Sc₈RuPt₆Au (No. 47)
functional: ML-DFT-r2SCAN
Drude plasma frequency: 5.72 eV